The numbers that follow are not calculations or measurements: all are machine-learned estimates of what the specified method would give. Some random noise has been added.

Within surrogate HSE, the pairing energy (positive means attraction) for neutral pair from neutral constituents for Br on O's site next to interstitial Mo in alpha-SnO (P4/nmm) comes to -0.2 eV.
System: F substituting for O complexed with B at an interstitial site in α-tin(II) oxide; functional: surrogate HSE; pair binding energy (neutral defects, positive means attraction): about -0.18 eV.
The pair stabilization energy (energy saved by combining two neutral defects into a neutral complex) obtained with surrogate HSE for an adsorbed sulfur atom paired with a single oxygen atom replacing S at nearest-neighbour distance in ML tungsten disulfide is 0.70 eV.
[surrogate HSE] The binding energy (energy cost of separating the pair) for neutral pair from neutral constituents for Zr on In's site next to interstitial Na in InGaZnO4 (P2/m, an ordered alloy) is about 0.7 eV.
The surrogate HSE result for the pairing energy (neutral pair from neutral constituents, positive = bound) of platinum in an interstitial position complexed with indium substituting for tungsten in 2H-tungsten diselenide is 1.2 eV.
Density functional theory with surrogate HSE puts the E$_{b}$ (positive means attraction) for neutral pair from neutral constituents for the (Mg$_{\mathrm{W}}$ + Ru$_{\mathrm{i}}$) complex in 2H-tungsten diselenide (P6$_{3}$/mmc) at 1.9 eV.
The surrogate HSE result for the pair binding energy (neutral pair from neutral constituents, energy released on pairing) of Hf on Sc's site next to Pd on Sc's site in cubic Sc2O3 (Ia-3) is 1.23 eV.
With the surrogate HSE functional, the association energy for neutral defects (> 0 is attractive) for the O–N complex (O_i–N_O) in hafnon (hafnium orthosilicate) works out to 1.70 eV.
For the E_bind for neutral pair from neutral constituents (positive means attraction) for the Mo_Al-Cr_i complex in zinc-blende aluminium arsenide (F-43m), the surrogate HSE value is about 1.6 eV.
Estimated binding energy (neutral pair from neutral constituents, > 0 is attractive) for As on La's site next to interstitial Cu in hexagonal La2O3 (P-3m1) (surrogate HSE): about 1.8 eV.
The surrogate HSE value of the pairing energy (> 0 is attractive) for neutral defects for a Pt_Zn-S_O pair in wurtzite zinc monoxide (#186) is about 1.0 eV.
Our surrogate HSE estimate of the binding energy of the complex for neutral defects (positive means attraction) for Si on P's site next to interstitial Al in zinc-blende InP (F-43m) is about 1.8 eV.
With surrogate HSE, the binding energy (positive if they attract) (between neutral defects) for a complex of substitutional copper on the cadmium site and substitutional antimony on the tellurium site (CuCd–SbTe) in CdTe (cadmium telluride) is 0.2 eV.
If you need the binding energy E$_{b}$ for neutral pair from neutral constituents (positive if bound) for the bromine-titanium pair (BrC–TiC) in carbon (Fd-3m, no. 227), surrogate HSE gives 4.5 eV.
The pairing energy (isolated neutral defects minus neutral pair, positive if bound) for the platinum-on-W substitution in the first coordination shell of gallium on the W sublattice in ML tungsten diselenide, according to surrogate HSE, is 1.3 eV.
The surrogate HSE result for the defect-pair binding energy (all species neutral, positive for attraction) of the nearest-neighbour pair of sodium on the Mo sublattice and an adsorbed tungsten atom in ML molybdenum diselenide is about 5.8 eV.
For reference, the surrogate HSE E_bind for neutral defects (energy released on pairing) for the complex formed by N-site Se and Ga-site Ti in wurtzite gallium nitride (P6_3mc) is about 0.70 eV.
